Estimated by a model fitted to DFT

[surrogate r2SCAN+rVV10] Sc5Ge3(10-11) covered by ThRh3(110): work of interfacial separation = 4.23 J m⁻²